# Approximate values from a learned model

## ScAgSi (space group I-42d)
ML-DFT-r2SCAN results
transverse sound speed: 3.17 km/s

## Sr3Ca2Pt2 (space group C2/m)
ML-DFT-r2SCAN results
lowest plasma frequency: 2.01 eV

## LiBaBS3 (space group P2_1/c), at 300 K
ML-DFT-r2SCAN results
heat capacity weighted anharmonic linewidth percent of frequency: 6.06

## Sr2ReNi4Ge3 (space group P42/mnm)
ML-r²SCAN+rVV10 results
density: 7.83 g/cm³

## C9H14F5PSe (space group P-1)
ML-r²SCAN+rVV10 results
cohesive energy with spin-orbit coupling: 4.32 eV/atom

## BaGe3Se4 (space group Pm)
ML-r²SCAN+rVV10 results
minimum lattice thermal conductivity: 0.461 W/(m K)

## BaSnF6(01-12) grown on Lu2O3(110)
ML-r²SCAN+rVV10 results
interface dipole: 0.99 eV

## K2Sb2OF10 (space group P-62m)
ML-r²SCAN shifted to the HSE06 gap results
refractive index at long wavelengths: 1.439

## MnSc5Nb6O24 (space group P-1)
ML-r²SCAN shifted to the HSE06 gap results
refractive index at 589 nm: 2.18

## Fe(110) grown on CdSnP2(100)
ML-r²SCAN+rVV10 results
interface dipole: 0.16 eV

## CsKAs (space group R-3m)
ML-DFT-HSE06 results
estimated least direct gap: 0.82 eV

## Ba3DyRuIrO9 (space group P63mc)
ML-DFT-r2SCAN results
electron mass (in the ab plane): 5.4 m_e